Tl2Rb3Cl5 (C2/m)
functional: ML-r²SCAN + spin-orbit coupling
r2SCAN+SOC band gap: 3.75 eV

GaHgIO6 (P-31c)
functional: ML-r²SCAN + spin-orbit coupling
r2SCAN+SOC band gap: 1.05 eV